{"formula": "Eu2YSbO6", "sg": "Fm-3m", "xc": "ML-r2SCAN", "μ_0M_s [T]": 1.012}